CaSnSi3O9 (P6_522, No. 179), tin-on-calcium antisite by ML-r2SCAN with HSE06 band edges (remark: further charges may be stable) -> transition level above valence band (0/-1) 5.53 eV